Surrogate-model predictions

SrF2 (110)/Pb (001) interface / ML-r2SCAN+rVV10 (remark: this method failed a lab check: a work of adhesion's change between two substrates) / work of separation 0.3 J/m²
LaRh2 (111)/CoSn2 (100) junction / ML-r2SCAN+rVV10 / work of separation 2.8 J/m²
P6422 TaSi2(10-10) on Fd-3m LaRu2(110) / ML-r2SCAN+rVV10 / work of separation 4.6 J/m²
P4/nmm CuMnAs(001) on I4/mmm TiGa3(101) / ML-r2SCAN+rVV10 / work of separation 3.1 J/m²
YNi2 (111)/Zr3O (0001) junction / ML-r2SCAN+rVV10 / work of separation 3.2 J/m²
ScS (100)/HfO2 (001) (Pbca) junction / ML-r2SCAN+rVV10 (remark: this method failed a lab check: work of separation) / work of separation 1.7 J/m²
I-42d CuGaSe2(110) on Fd-3m Ge(100) / ML-r2SCAN+rVV10 / work of separation 0.8 J/m²
AuZn (100)/NbRu (110) junction / ML-r2SCAN+rVV10 / work of separation 3.5 J/m²
Th (100)/KI (100) junction / ML-r2SCAN+rVV10 (remark: this method failed a lab check: work of separation) / work of separation 0.4 J/m²
LaOS (111)/AgBr (110) junction / ML-r2SCAN+rVV10 / work of separation 0.7 J/m²
P-3m1 CaMg2Bi2(0001) on P63/mmc BaAgSb(0001) / ML-r2SCAN+rVV10 / work of separation 0.9 J/m²
PrHg (111)/PbI2 (0001) junction / ML-r2SCAN+rVV10 (remark: this method failed a lab check: work of separation) / work of separation 1.1 J/m²
Fm-3m AcH2(111) on I41/amd CaCrO4(100) / ML-r2SCAN+rVV10 (remark: this method failed a lab check: work of separation) / work of separation 2.4 J/m²
LaMg2 (110)/GaSb (110) junction / ML-r2SCAN+rVV10 (remark: this method failed a lab check: work of separation) / work of separation 1.9 J/m²
Fe3Al (110)/BaSnO3 (110) junction / ML-r2SCAN+rVV10 (remark: this method failed a lab check: work of separation) / work of separation 2.7 J/m²
Fm-3m GeTe(110) on C2/m AlWO4(20-1) / ML-r2SCAN+rVV10 / work of separation 0.6 J/m²